Surrogate-model predictions for possibly hypothetical materials

Calculations on BeC2F3Sc3 in P6_3mc with ML-r2SCAN yield a largest shear d of 6.5 pC/N.
With ML-r2SCAN, we obtain for AlBaLaO4 in Imma a mean phonon frequency of 316 cm-1.
With ML-r2SCAN, we obtain for Ag2MgV5 in P-4m2 an absorption of a small sphere in water (700 to 1350 nm) of 3.86 μm²/μm³.
With ML-r2SCAN, we obtain for Cu6IrNi5 in Cmmm a rms Fermi velocity of 3.04 ×10⁵ m/s.